ML-r²SCAN with HSE06 band edges gives the W_Nb defect in Ca₂LaNbO₆ in Pc (in the growth regime where the defect forms most readily) (remark: further charges may be stable) a defect formation enthalpy with the Fermi energy at midgap of -1.01 eV. an ML model of the study of a defect (r²SCAN, against HSE06's band edges) gives the Cr_Ga defect in ordered GaAs₀.₇₅P₀.₂₅ in P4̄3m (remark: further charges may be stable) a defect formation energy for a midgap Fermi level, minimized over the allowed atomic chemical potentials of 1.44 eV. an ML model of the study of a defect (r²SCAN, against HSE06's band edges) predicts that the Nᵢ defect in O₂Sn₃Sr₉ in P3̄m1 (remark: further charges may be stable) has a defect formation energy for a midgap Fermi level, minimized over the allowed atomic chemical potentials of 0.39 eV. ML-r²SCAN+rVV10 with HSE06 band edges gives Pb on Bi's site in YBiTe3 in P21/m (in the growth that favours it most) (remark: further charges may be stable) a defect formation enthalpy with the Fermi energy at midgap of 0.07 eV. ML-r²SCAN with HSE06 band edges predicts that the N_As defect in boron subarsenide (AsB₆) (in the growth regime where the defect forms most readily) (remark: further charges may be stable) has a defect formation enthalpy with the Fermi energy at midgap of 2.62 eV. ML-r²SCAN with HSE06 band edges gives Al on Np's site in Li3CeNp2S6 in C2/m (in the growth that favours it most) (remark: further charges may be stable) a defect formation enthalpy with the Fermi energy at midgap of 1.17 eV. an ML model of the study of a defect (r²SCAN, against HSE06's band edges, with one trapped carrier's self-interaction removed) gives the Cuᵢ defect in ordered Ga₀.₂₅Al₀.₇₅N in Pmn2₁ (remark: further charges may be stable) a defect formation energy for a midgap Fermi level, minimized over the allowed atomic chemical potentials of 4.90 eV. ML-r²SCAN+rVV10 with HSE06 band edges gives Te vacancy in ZnHg2Cd2Te5 in P21/c (in the growth that favours it most) (remark: further charges may be stable) a defect formation enthalpy with the Fermi energy at midgap of 1.30 eV.